Estimated by a model fitted to DFT

Q: What does ML-estimated r2SCAN+rVV10 give for a Mo3B2(100)/monoclinic BiVO4(11-1) junction (remark: this method failed a lab check: work of separation)?
A: The work of separation is 2.28 J/m².

Task: estimate the ML-estimated r2SCAN+rVV10 result for a CaAg(010)/DyH2(110) junction.
Answer: work of separation 1.05 J/m²

Task: estimate the ML-estimated r2SCAN+rVV10 result for a Cu(110)/AlPO4(10-10) junction (remark: this method failed a lab check: work of separation).
Answer: work of separation 0.65 J/m²

Q: What does ML-estimated r2SCAN+rVV10 give for a Ba4As2O(001)/rhombohedral Ga2O3(01-12) junction?
A: The work of separation is 1.15 J/m².